BaBiO2Cl (space group P6_3/m) by ML-DFT (r2SCAN) => ionic permittivity 8.3
MgZnTe2 (space group I-42d) by ML-r2SCAN and r2SCAN+rVV10 => ionic permittivity 2.39
Zn2Ge2Sb3P (space group C2) by ML-r2SCAN and r2SCAN+rVV10 => ionic permittivity 1.49
CaC2O2N2H6I2 (space group P-1) by ML-r2SCAN and r2SCAN+rVV10 => ionic permittivity 2.55
Mg4V2O9 (space group P-3c1) by ML-DFT (r2SCAN) => ionic permittivity 13.3
Ca20Se16S3O (space group Amm2) by ML-r2SCAN and r2SCAN+rVV10 => ionic permittivity 7.7
Ce2O2S (space group P-3m1) by ML-r2SCAN+U and PBEsol+U => ionic permittivity 11.8
Ca2InAlS5 (space group Cmc21) by ML-DFT (r2SCAN) => ionic permittivity 11.5